Estimated by a model fitted to DFT

With estimated r2SCAN+rVV10, we obtain for Fe (110)/fluorite-structured CaF2 (111) (remark: this method failed a lab check: a work of adhesion's change between two substrates) a work of separation of 0.65 J/m².